compound & symmetry & system & functional & remark & result \\
\hline
Al0.8125In0.1875P/MgSe0.5S0.5, strained to InP (001) & - & - & ML-HSE06 + spin-orbit coupling & this method failed a lab check & band offset VBM(first layer) − VBM(second layer) 1.43 eV \\
TiNbPdZn & P4mm & - & ML-r2SCAN meta-GGA & - & B_0 155 GPa \\
ZrTe2 (0001)/MoSe2 (0001) stack & - & - & ML-r2SCAN+rVV10 & this method failed a lab check & work of separation 0.30 J/m² \\
Ba9Ca17PdO27 & P3m1 & vacancy on the Ca sublattice & ML-r2SCAN with HSE06 band edges & further charges may be stable & E(+/0) - E_VBM 0.45 eV \\
Mo3S4 & C2/m & (20-1) surface & ML-r2SCAN meta-GGA & - & E_ads(N) from r2SCAN 0.78 eV \\
AcCaOS & P4/nmm & Ca_Ac + Ac_Ca antisite pair, charge: 0 & ML-r2SCAN meta-GGA & - & ΔE for site exchange of a nearby atom pair 0.07 eV \\
NiSi2 (111)/ML WS2 contact & - & - & ML-r2SCAN+rVV10 & - & unrelaxed work of adhesion 0.35 J/m² \\
W (110)–LaInO3 (100) interface & - & - & ML-r2SCAN+rVV10 with HSE06 band edges & - & n-type Schottky barrier height 0.82 eV \\
Ba2InSbO6 & R-3 & - & ML-DD-r2SCANH with spin-orbit coupling & - & estimated band gap 3.85 eV \\
MgAl2GeP4 & I-42m & at T = 300 K & ML-r2SCAN meta-GGA & - & lattice thermal conductivity κ_l in the absence of isotopic disorder 36 W/mK \\
Ag (111)–CaZrO3 (001) interface & - & - & ML-r2SCAN+rVV10 with HSE06 band edges & - & n-type Schottky barrier height 2.10 eV \\
Ca3Cu2Zn2As4 & P-3m1 & - & ML-r2SCAN meta-GGA & - & m_h 0.234 m₀ \\
C14H28Co3N6O20P4(010) surface & P-1 & from the bulk band edges & ML-HSE06 hybrid DFT & - & VBM depth below vacuum 6.26 eV \\
BaZn2Ni2Ag3Au2 & P-3 & - & ML-r2SCAN meta-GGA & - & estimated band gap 0.00 eV \\
Bi0.5La0.5LuO3/KSb0.5Ta0.5O3, strained to SrTiO3 (001) & - & - & an ML model of a dielectric-dependent hybrid + spin-orbit coupling & this method failed a lab check & band offset VBM(first layer) − VBM(second layer) 1.73 eV \\
SrSc2Te4(100) surface & Pnma & - & ML-r2SCAN meta-GGA & - & VBM depth below vacuum 4.56 eV \\
β-AlGaO3/β-In2O3 on β-Al0.25Ga1.75O3(010) & - & - & an ML model of a dielectric-dependent hybrid + spin-orbit coupling & this method failed a lab check & band offset VBM(first layer) − VBM(second layer) -0.20 eV \\
SrSnO3/Pb0.5Ba0.5HfO3, strained to ZrSnO3 (001) & - & - & an ML model of a dielectric-dependent hybrid + spin-orbit coupling & this method failed a lab check & band offset VBM(first layer) − VBM(second layer) -1.07 eV \\
Ni2In3 (0001) on CaO (100) & - & - & ML-r2SCAN+rVV10 with HSE06 band edges & this method failed a lab check & n-type Schottky barrier height 2.18 eV \\
Lu3Co2Ge3 & Cmcm & - & ML-r2SCAN meta-GGA & - & shear modulus G 71 GPa \\
ordered Sn0.75Ge0.25S2 & R-3m & - & ML-r2SCAN+rVV10 & - & estimated band gap 1.17 eV \\
Ti (0001)/SnS2 (0001) stack & - & - & ML-r2SCAN+rVV10 & this method failed a lab check & work of separation 4.34 J/m² \\
SnSe5 & Cm & - & ML-r2SCAN and r2SCAN+rVV10 & - & optical permittivity ε_opt 13.9 \\
Ca7LuPd8 & Pm-3m & - & ML-r2SCAN meta-GGA & - & estimated band gap 0.00 eV \\
Eu2Cu6In3 & R-3c & - & ML-r2SCAN meta-GGA & - & plasma energy 2.75 eV \\
Sr7Nb(AlO3)6 & R-3 & - & ML-HSE06 hybrid DFT & - & optical permittivity ε_opt 3.18 \\
Ca4Nb6O19 & P-1 & La replacing Ca, under the most favorable growth conditions for the defect & ML-r2SCAN with HSE06 band edges & further charges may be stable & defect formation energy at mid-gap -1.66 eV \\
CsCoRhF6 & P21/c & - & ML-r2SCAN+U & - & m_h 14.9 m₀ \\
Sr2Si (001) on top of TlAgTe (100) & - & - & ML-r2SCAN+rVV10 with HSE06 band edges & - & band offset VBM(film) − VBM(substrate) 0.54 eV \\
SrZr(PO4)2 & P-1 & Zr on Sr's site & ML-HSE06 hybrid DFT & further charges may be stable & E(+/0) - E_VBM 5.45 eV \\
Al0.75In0.25As/Al0.0625In0.9375As, strained to InP (001) & - & - & ML-HSE06 + spin-orbit coupling & this method failed a lab check & band offset CBM(second layer) − CBM(first layer) -0.90 eV \\
β-In0.5Al1.5O3/β-Al1.25In0.25Ga0.5O3, strained to β-Ga2O3 (010) & - & - & an ML model of a dielectric-dependent hybrid + spin-orbit coupling & this method failed a lab check & band offset VBM(first layer) − VBM(second layer) -0.10 eV \\